{"formula": "RbAg₂AlV₂O₈", "sg": "No. 147", "case": "absolute temperature 300 K", "xc": "ML-r2SCAN+U", "isochoric volumetric heat capacity [MJ/(m³ K)]": 2.34}
{"formula": "C₁₁H₉BrO₄", "sg": "No. 4", "xc": "ML-r2SCAN+rVV10 shifted to the HSE06 gap", "589 nm absorption coefficient due to k-conserving transitions [per μm]": 0.0}
{"formula": "Al₄SnO₈", "sg": "No. 12", "xc": "ML-DFT-r2SCAN", "sub-bandgap reflectance": 0.072}
{"formula": "MgGaTeO5", "sg": "P4/mmm", "xc": "ML-DFT-r2SCAN", "optical absorption per unit volume of a small spherical particle in water between 700 and 1350 nm [μm²/μm³]": 19.0}
{"formula": "ZrRu4Ga3", "sg": "R-3m", "xc": "ML-DFT-r2SCAN", "Im ε_inter at ħω = 2 eV": 14.8}
{"formula": "Ag2SnBiSe4", "sg": "P2/m", "xc": "ML-r2SCAN+rVV10", "universal anisotropy factor A_U": 0.60}
{"formula": "Nb3Ir2RhW", "sg": "Pca21", "xc": "ML-DFT-r2SCAN", "Im ε_inter at ħω = 1 eV": 40.8}
{"formula": "CsFeO4", "sg": "Pnma", "case": "at 300 K", "xc": "ML-DFT-r2SCAN", "percentage contribution of tunneling to thermal conductivity": 28.0}
{"formula": "ZnMnSc₄S₈", "sg": "No. 5", "xc": "ML-r2SCAN and HSE06", "(k_t²)_max [%]": 0.17}
{"formula": "NaMgF3", "sg": "Pm-3m", "case": "interstitial H, in the growth that favours it most", "xc": "ML-r2SCAN with HSE06 band edges", "remark": "further charges may be stable", "formation energy in the 0 charge state with the Fermi level at the valence band maximum [eV]": 3.86}
{"formula": "BaZrCu4", "sg": "F-43m", "xc": "ML-DFT-r2SCAN", "mass per unit volume [g/cm^3]": 7.44}
{"formula": "Mn₂CS₂", "sg": "No. 165", "xc": "ML-r2SCAN+rVV10", "DOS at the Fermi level [per eV per atom]": 0.212}